Estimates, from a fitted model

For each compound: ML-estimated bulk modulus B [GPa]; ML-estimated coefficient of thermal conductivity [W/(m K)]; ML-estimated shear modulus μ [GPa]; ML-estimated Debye temperature [K]; ML-estimated volume per atom [Å³ per atom]
Mn₃Co₂Si₃O₁₂: 145 3.01 61 561 10.50
Ni0.08Mg1.92GeO4: 141 6.0 81 655 10.44
H₃VO₄ (Pmn2₁, orthorhombic): 33.8 2.76 21.0 424 9.43
Cd₃SrS₄: 58 1.84 23.7 241 23.7
InYbSr: 30.8 1.37 18.0 170 34.8
SrCsH₃: 18.4 2.35 13.6 222 22.9
Pd0.78SSn0.22: 93 4.72 26.5 242 18.38
Ti₃Sr: 50 5.8 23.3 269 24.2
MnPOs: 200 9.9 110 374 13.07
Na₃Co₀.₉₉Ni₀.₀₁O₃: 51 2.50 21.8 363 13.89
CrPt3O6: 236 11.1 74 367 11.08
Ba5Dy4Si6B2S26: 45.6 0.85 22.8 277 23.2
Pb₂Sm₂O₇ (Fd-3m, cubic): 165 1.86 72 378 14.11
EuH₆Mg₂: 41.8 5.1 32.0 448 11.39
WMg₃N₄ (Pmn2₁, orthorhombic): 124 13.4 62 514 12.80
Cr₄P₆Se₃: 80 4.55 58 396 16.12